Surrogate-model predictions

With estimated r²SCAN+rVV10, we obtain for cubic Cs2PbCl6(110) on cubic Lu2Ti2O7(110) a separation work of 0.48 J/m².

With estimated r²SCAN+rVV10, we obtain for cubic TiRu(100) on orthorhombic InOF(011) (remark: this method failed a lab check: work of separation) a separation work of 3.64 J/m².